Crystal & Space group & Case & Method & Remark & Result \\
\hline
CaCr₂(P₂O₇)₂ & P1̄, triclinic & - & ML-r2SCAN+U & without LO-TO splitting & ω_max(Γ) 1259 cm-1 \\
NbO2F & I-4 & (100) surface, from the bulk band edges & ML-DFT (r2SCAN) & - & ionization energy 9.1 eV \\
CsSr(CO₃)F & P6̄m2, hexagonal & - & ML-DFT (r2SCAN) & - & static relative permittivity 7 \\
ScNi₂ on Ge(111) & - & - & ML-r2SCAN with HSE06 band edges & this method failed a lab check & electron barrier height 0.4 eV \\
OFeGe6 & P4/mmm & - & ML-DFT (r2SCAN) & - & modulus of rigidity 45 GPa \\
glassy Si₂₇.₈La₅.₂Mg₁.₇O₆₅.₂ & - & - & ML-DFT (r2SCAN) & a learned potential made the glass & static k value 6.5 \\
ZrNi₂Ga on Ge(110) & - & - & ML-r2SCAN with HSE06 band edges & this method failed a lab check & electron barrier height 0.5 eV \\
Sr₂ZrGeO₆ & R3̄, rhombohedral & (0001) surface & ML-DFT (r2SCAN) & - & specific surface energy 1.4 J m⁻² \\
TiN(100)–ML GaTe interface & - & - & ML-r2SCAN+rVV10 with HSE06 band edges & this method failed a lab check & electron barrier height 0.2 eV \\
Cs₄Sc₃SbTe₇ & P6̄2m, hexagonal & - & ML-r2SCAN+rVV10 & - & ΔHf -1.3 eV/atom \\
amorphous B56Al44 oxide & - & - & ML-DFT (r2SCAN) & a learned potential made the glass & static k value 5.5 \\
CuSnBi & F4̄3m, cubic & - & ML-DFT (r2SCAN) & - & modulus of rigidity 14 GPa \\
U2Bi2WSe11 & Cm & - & ML-hybrid DFT (HSE06) & - & predicted Eg 1.0 eV \\
Ba₄Al₂TeS₆ & P2₁/c, monoclinic & - & ML-r2SCAN+rVV10 & - & bulk modulus B0 40 GPa \\
Ag₃GeO₄ & I4̄2m, tetragonal & (102) surface & ML-r2SCAN+rVV10 & - & work function Φ 6.1 eV \\
interface between Rh(111) and HfGeO₄(112) & - & - & ML-r2SCAN+rVV10 with HSE06 band edges & - & electron barrier height 3.1 eV \\